However they are worded, all statements below give machine-learned estimates of the named method's results, not calculations or measurements. Some random noise has been added.

The attachment energy (one extra neutral interstitial joining a neutral cluster, positive if bound) for the complex formed when an extra N atom between lattice sites joins a complex of one vacancy and three Al on adjoining lattice sites in germanium, according to ML-HSE06, is about 5.70 eV.
The ML-r2SCAN result for the dopant segregation energy of the Pt/SiGe(110) interface with interstitial Pd (remark: an idealized interface) is about -2.19 eV.
What does ML-HSE06 give for the defect-defect binding energy of the first-neighbour pair formed by Mn at a site normally held by Ge and an interstitial vanadium atom in Ge (remark: all defects neutral)? about 2.8 eV.
The short answer is that the ML-HSE06 pair binding energy (neutral charge states, negative if unbound) for SiGe, ordered as zinc blende (the real alloy is random) with the Sb-on-Si substitution sitting right next to a single N atom replacing Si is 0.9 eV.
Modelling In on the Si sublattice located at the SiGe(110)/Ta (bcc) boundary (remark: an idealized interface) with ML-r2SCAN, one finds that the bulk-to-interface transfer energy (dopant energy at the best interface site minus that in the semiconductor) is about -1.6 eV.
If you need the defect-defect binding energy for a pair of adjacent defects in bulk 2H-WS2 comprising the Cu interstitial and one Sn atom in place of a host W atom (remark: all defects neutral), ML-HSE06 gives 1.2 eV.
Within the ML-HSE06 approximation, the binding energy for a complex of the Re-on-Hf substitution and Be substituting for Hf at nearest-neighbour separation in hafnon, HfSiO4 (remark: all defects neutral) takes the value 2.6 eV.
Using ML-HSE06, we find that the neutral-pair binding energy for one Sb atom in place of a host Ge atom adjacent to one C atom in place of a host Ge atom in rutile GeO2 is about 1.3 eV.
In the case of a layer of AgMg(110) on a substrate of ilmenite-type ZnTiO3(0001) with H at 7.9 atoms per nm² sandwiched between them (remark: this method failed a lab check: a work of adhesion's change between two substrates), the relaxed separation work (lower of the values for leaving the impurity on the film or on the substrate) from ML-r2SCAN+rVV10 is 1.4 J/m2.
